Estimated by a model fitted to DFT

Task: estimate the ML-r2SCAN+rVV10 result for TaN(11-20) (P-6m2) on Cu3Al(001) (Pmmn).
Answer: work of separation (WoS) 3.29 J m⁻²

Q: What does ML-r2SCAN+rVV10 give for P4mm BaTiO3(100) on P-4m2 Si3Ge(110) [diamond structure (100)]?
A: The work of separation (WoS) is 1.9 J m⁻².

Task: estimate the ML-r2SCAN+rVV10 result for VP(10-10) (P63/mmc) on Pt(100) (Fm-3m).
Answer: work of separation (WoS) 4.16 J m⁻²

Q: What does ML-r2SCAN+rVV10 give for P63/mmc Ti2AlN(0001) on Fm-3m NiSi2(111)?
A: The work of separation (WoS) is 4.21 J m⁻².